These calculated values have been blurred a little, so none is exact.

Estimated valence offset (film less substrate) for SrSe (100) covered by As2S3 (010) (approximate r²SCAN+rVV10 with HSE06 band edges): about -0.4 eV.
The approximate r2SCAN number for the upper bound on the migration barrier (in all three dimensions) of Si(i) diffusion in rutile GeO2 (P42/mnm, q = +2) (remark: At the lowest form or the saddle a carrier is only weakly bound, and spreads over much of the supercell) is 2.0 eV.
For Fe(110) on O-ended PtCoO2(0001) (delafossite structure), approximate r²SCAN+rVV10 gives the work of separation as about 4.4 J/m².
In the case of Ge on Al's site next to O on N's site in wurtzite AlN (P63mc), the metastable transition level below conduction band (0/-1) from approximate HSE06 is about -0.2 eV.
In this work, the valence band offset (AlN less GaN) for the interface between AlN and the GaN(0001) substrate at the approximate HSE06 level is -0.65 eV.
The approximate HSE06 functional places the transition level below conduction band (0/-1) for S on Si's site next to interstitial Cl in diamond cubic Si (Fd-3m) (remark: the host may rearrange around S_Si–Cl_i(-1); at or just beyond a band edge in HSE06) at 0.34 eV.
Our approximate r2SCAN estimate of the transition level above valence band (0/-1) for substitutional La on the Al site paired with substitutional Mg on the Al site in alpha-Al2O3 (R-3c) is about 0.59 eV.
System: Na(i) diffusion in wurtzite BeO (P63mc, q = +1); functional: approximate HSE06; migration barrier (within the (0 0 1) plane): 0.3 eV.
Approximate HSE06+SOC predicts the shift of the electron barrier for sample 7 of silicon contacted by amorphous Ti0.50Si0.50 with the Si atom at site 3 of plane 1 (adjacent to 4 Ti and 2 Si) replaced by Sb to be about 0.03 eV.
For Ga migration by the vacancy mechanism in Ag (Fm-3m, fcc, on Ag's site, paired with a vacancy of Ag), the activation energy of diffusion at the approximate r2SCAN level of theory is about 1.8 eV.
For Cu as an interstitial at the interface of GaAs on Ge(001) (0.78×10¹⁴ per cm²) (remark: another sort of site lies lower), we find the approximate r2SCAN segregation energy (from the interior of GaAs) to be -0.35 eV.
With the approximate r2SCAN functional, the free energy of segregation to grain boundaries for W in Ti at 650 K works out to about -0.25 eV.
With exchange and correlation described by approximate HSE06, the binding energy (positive if they attract) (P_C(0) + Si_C(0) + e⁻ → P_C–Si_C(-1)) for P on C's site next to Si on C's site in C (Fd-3m) is about -1.30 eV.
If approximate r²SCAN+rVV10 with HSE06 band edges is used for a vertical BiI3/PtSeTe heterostructure of monolayers (remark: this method failed a lab check: barrier for holes), the resulting hole barrier from the lower sheet into the upper is about 1.94 eV.
For a system consisting of P-4m2 AlInAs2(001) [zincblende (100)] on P21/c NdS2(100) (remark: 4f levels left out), the approximate r²SCAN+rVV10 with HSE06 band edges conduction offset (film less substrate) is about 1.10 eV.
As for Ag in Ta at 400 K, the segregation energy at the deepest site with approximate r2SCAN comes out at about -0.47 eV.
For H(i) diffusion in rhombohedral YOF (R-3m, q = +1), the approximate r2SCAN upper bound on the migration barrier (in all three dimensions) is about 1.22 eV.
The approximate r2SCAN free energy of segregation to grain boundaries for Re solute in Au at 400 K is about -0.2 eV.
